Predictions of a model fitted to DFT for real and hypothetical materials (not simulated directly).

We ran ML-r²SCAN+rVV10 and r²SCAN on tetragonal CsCaSb (P4/nmm, #129) and found that its hole polaron stabilization energy is 59 meV.

We ran ML-DFT-r2SCAN on rhombohedral LiLa$_3$MgO$_6$ (R$\bar{3}$c, #167) and found that its hole polaron stabilization energy is 286 meV.

We ran ML-DFT-r2SCAN on triclinic Sr$_2$SnW$_2$N$_4$O$_4$ (P$\bar{1}$, #2) and found that its hole polaron stabilization energy is 220 meV.

When monoclinic ZnIn$_2$Te$_2$Bi$_2$ (C2, #5) is calculated with ML-r²SCAN+rVV10 and r²SCAN, the hole polaron stabilization energy is 4.7 meV.

We ran ML-r²SCAN+rVV10 and r²SCAN on rhombohedral stannous metaphosphate (R3, #146) and found that its hole polaron stabilization energy is 333 meV.

We ran ML-DFT-r2SCAN on AgClF6 (R-3) and found that its hole polaron stabilization energy is 134 meV.

When GeBi4O8 (F-43m) is calculated with ML-DFT-r2SCAN, the hole polaron stabilization energy is 211 meV.

We ran ML-DFT-r2SCAN on tetragonal CdMgSe$_2$ (P$\bar{4}$m2, #115) and found that its hole polaron stabilization energy is 42 meV.